Neither calculated nor measured, every value below is a machine-learned model's estimate of what the named method would find. Some random noise has been added.

The estimated r2SCAN+rVV10 prediction for the work of separation (relaxed, with the impurity staying on whichever surface gives the lower energy) of the Ag (111)/rutile-type TiO2 (110) boundary decorated with 3.5 H atoms per square nanometre (remark: this method failed a lab check: a work of adhesion's change between two substrates) is about 0.6 J/m².
The estimated r²SCAN result for the relaxed separation work of Ba (110) on LaB6 (111) with 6.7 atoms of N per square nanometre between them (remark: not checked against measurements) is 1.88 J/m².
For the film-substrate work of separation (including relaxation, with the impurity remaining on the surface where it is more stable) for Pd (001) on SrMoO3 (110) with 4.5 atoms of N per square nanometre between them (remark: this method has passed no lab check, and failed one on pairs that react), the estimated r2SCAN+rVV10 value is 1.53 J/m².
The estimated r2SCAN+rVV10 value of the separation energy per unit area (after relaxation, impurity kept on the side that minimizes the energy) for the Sn (100)/LaGaO3 (120) stack with 1.1e15 atoms/cm² of S between the layers (remark: this method failed a lab check: a work of adhesion's change between two substrates) is 0.5 J/m².
For the relaxed work of separation of the Nb (110)/SrO-terminated SrTiO3 (001) interface with 9.9e14 atoms/cm² of C (remark: not checked against measurements), estimated r²SCAN yields 1.06 J/m².
For the Sr (111)/TaN-terminated Ta2N (-12-11) interface after the addition of S impurities at 4.9e14 cm⁻² (remark: not checked against measurements), estimated r²SCAN gives the relaxed separation work as about 1.4 J/m².
With exchange and correlation described by estimated r²SCAN, the relaxed separation work (lower of the values for leaving the impurity on the film or on the substrate) for SrO (001) covered first with an amount of B equivalent to 1.23 ML and then with In (101) (remark: not checked against measurements) is 1.0 J/m².
The entry for a layer of Fe (110) on a substrate of WO3 (001) with S at 12.9 atoms per nm² sandwiched between them (remark: not checked against measurements) records the estimated r²SCAN relaxed film-substrate work of separation as 0.01 J/m².
Q: What is the estimated r²SCAN relaxed separation work (lower of the values for leaving the impurity on the film or on the substrate) for K (110) on GaN (10-10) with an amount of P equivalent to 2.42 ML trapped beneath the film (remark: not checked against measurements)? A: 0.83 J/m².
Modelling the TiN (001)/RuSi (110) stack with 8.4 atoms/nm² of C between the layers (remark: not checked against measurements) with estimated r²SCAN, one finds that the relaxed work of separation (cost per unit area of detaching the film, with the impurity on the more favourable face) is 1.68 J/m².
With estimated r2SCAN+rVV10, the relaxed work of separation for the TiN (001)/La-terminated La2SiO5 (010) interface with 0.19 ML of F (remark: this method failed a lab check: a work of adhesion's change between two substrates) is 1.61 J/m².
In the case of the V (110)/Y2O3 (110) interface with an amount of N equivalent to 0.58 ML (remark: not checked against measurements), the work of separation (relaxed separated slabs minus the joined interface, per unit area, with the impurity on its preferred side) from estimated r²SCAN is about 1.2 J/m².
The estimated r²SCAN relaxed work of separation (cost per unit area of detaching the film, with the impurity on the more favourable face) for a film of Ag (001) on MgF2 (100) with 3.6e14 O atoms per square centimetre at the interface (remark: not checked against measurements) is 0.58 J/m².
Note on the Ni (111)/corundum-type Ga2O3 (0001) junction incorporating a sheet density of 4.7e14 P atoms per cm² (remark: not checked against measurements): relaxed work of separation (impurity left on the energetically preferred surface) with estimated r²SCAN is about 1.0 J/m².
The work of separation obtained with estimated r2SCAN+rVV10 for an interface holding S at 12.4 atoms per nm² between Ag (111) and ZrN (001) (remark: this method has passed no lab check, and failed one on pairs that react) is about 0.8 J/m².
The estimated r²SCAN functional places the relaxed adhesion energy (work per area to split the interface, minimized over which surface keeps the impurity) for the Ce (001)/TaSi2 (10-11) interface with Al at a dose of 1.2e15 cm^-2 (remark: not checked against measurements) at 2.7 J/m².
